According to an ML model of the study of adsorption in HSE06+D4 (starting from r2SCAN's structures), the (001) surface of Nb3Cd8Fe3 (space group I4/m) has a ΔE_ads(OH) at the HSE06-D4 level of -0.1 eV.
According to ML-RPBE, YTmLu2Sc2Co18 (10-14) (space group R-3m, rhombohedral) has a DFT-RPBE adsorption energy E_ads of H of -0.6 eV.
According to ML-DFT-r2SCAN, Fe9GaGe2 (10-12) (space group P63/mmc, hexagonal) has a ΔE_S* (r2SCAN) of -2.3 eV.
According to ML-DFT-r2SCAN, Y8As7P17S4 (201) (space group P4/mbm, tetragonal) has a ΔE_C* (r2SCAN) of 3.6 eV.
According to ML-RPBE, Cu2NiSe2 (110) (space group Ibam, orthorhombic) has a DFT-RPBE adsorption energy E_ads of H of 0.3 eV.
At the ML-DFT-r2SCAN level, SnNb (001) (space group P4/nmm, tetragonal) shows a ΔE_F* (r2SCAN) of -0.4 eV.
At the ML-DFT-r2SCAN level, NiRhCu2 (001) (space group Pmmn, orthorhombic) shows a ΔE_O* (r2SCAN) of 0.4 eV.
At the ML-DFT-r2SCAN level, the (11-20) surface of ScAg3Zn8 (space group P3m1) shows a ΔE_H* (r2SCAN) of -0.4 eV.